# Estimates from a network trained on simulations for possibly hypothetical materials

Crystal & Space group & Case & Theory & Remark & Defect's formation energy in mid-gap, under the growth that favours it [eV] \\
\hline
TaSbO4 & Pna21 & Te on Sb's site & an ML model of the study of a defect (r2SCAN, against HSE06's band edges, with one trapped carrier's self-interaction removed) & further charges may be stable & 0.52 \\
ScVO$_{4}$ (scandium vanadate) & I4$_{1}$/amd & Mn replacing vanadium & an ML model of the study of a defect (r2SCAN, against HSE06's band edges) & further charges may be stable & 1.08 \\